Machine-learning estimates, not calculations

Formula  Space group  Case  Functional  Result
hexagonal gallium nitride  -  complex of an As atom occupying a N lattice site and a Cl interstitial (As_N–Cl_i)  surrogate HSE06  binding energy E_b (isolated defects minus complex) for As_N¹⁺ + Cl_i¹⁺ → (As_N-Cl_i)²⁺ 0.07 eV
4H-SiC  P63mc  vanadium (V, which isn't a vacancy) on C's site next to a vacancy of C  estimated HSE06  binding energy E_b (isolated defects minus complex) for Fermi level in the middle of the gap 1.62 eV
InGaZnO4  P2/m  F on O's site next to Si on In's site, an ordered alloy  surrogate HSE06  binding energy E_b (isolated defects minus complex) for F_O¹⁺ + Si_In¹⁺ → (F_O-Si_In)²⁺ 0.01 eV
α-quartz SiO2  P3221  P on O's site next to Sn on Si's site  ML-HSE06  binding energy E_b (isolated defects minus complex) for P_O¹⁻ + Sn_Si⁰ → (P_O-Sn_Si)¹⁻ 1.36 eV
zinc-blende Si0.5Ge0.5  -  complex of a Lu atom occupying a Si lattice site and a Sn atom occupying a Ge lattice site (Lu_Si–Sn_Ge), chemically ordered alloy  ML-HSE06  binding energy E_b (isolated defects minus complex) for Lu_Si⁰ + Sn_Ge⁰ → (Lu_Si-Sn_Ge)⁰ 0.2 eV
2H-WSe2  P63/mmc  F on Se's site next to Ga on W's site  ML-estimated HSE06  binding energy E_b (isolated defects minus complex) for Fermi level in the middle of the gap 1.72 eV
zinc-blende gallium arsenide  F-43m  complex of a B atom occupying a Ga lattice site and a Ca atom occupying a Ga lattice site (B_Ga–Ca_Ga)  surrogate HSE06  binding energy E_b (isolated defects minus complex) for B_Ga⁰ + Ca_Ga¹⁻ → (B_Ga-Ca_Ga)¹⁻ 0.22 eV
beta-silicon nitride  P6_3/m  complex of a Sb atom occupying a Si lattice site and a missing N atom (Sb_Si–V_N)  estimated HSE06  binding energy E_b (isolated defects minus complex) for Fermi level in the middle of the gap 3.31 eV
zinc-blende indium phosphide  -  complex of a Ga atom occupying a P lattice site and a Si atom occupying an In lattice site (Ga_P–Si_In)  surrogate HSE06  binding energy E_b (isolated defects minus complex) for Ga_P²⁻ + Si_In¹⁺ → (Ga_P-Si_In)¹⁻ 1 eV
corundum (alumina)  -  complex of a Br atom occupying an O lattice site and a Li atom occupying an Al lattice site (Br_O–Li_Al)  ML-estimated HSE06  binding energy E_b (isolated defects minus complex) for Br_O¹⁺ + Li_Al⁰ → (Br_O-Li_Al)¹⁺ 2.16 eV
bromellite (beryllium oxide)  -  complex of an As atom occupying a Be lattice site and a N interstitial (As_Be–N_i)  ML-HSE06  binding energy E_b (isolated defects minus complex) for As_Be²⁺ + N_i¹⁺ → (As_Be-N_i)³⁺ -0.35 eV
rutile tin dioxide  -  complex of a C atom occupying an O lattice site and a N atom occupying an O lattice site (C_O–N_O)  ML-estimated HSE06  binding energy E_b (isolated defects minus complex) for C_O⁵⁺ + N_O⁰ → (C_O-N_O)⁵⁺ 3.01 eV